Estimates, from a fitted model

For each compound: ML-estimated thermal expansion coefficient α [10⁻⁶ K⁻¹]; ML-estimated melting point [K]; ML-estimated enthalpy of formation [eV/atom]; ML-estimated mean atomic volume [Å³ per atom]; ML-estimated Debye temperature [kelvin]
Ca2AlInO5 9.5 2028 -2.96 12.90 486
MgC0.13Br1.87 26.9 846 -1.64 26.1 194
AuNiCe 13.7 1322 -0.56 19.93 183
Co2Sb0.93Bi0.07 13.3 1306 -0.05 14.55 314
TiC0.94N0.06 8.3 3190 -0.99 10.45 938
PbHf3O8 5.6 2141 -3.10 12.10 384
Al3CdBrF10 10.5 1094 -3.39 14.04 397
monoclinic TiSeO4 (#13) 13.8 1052 -2.05 13.12 362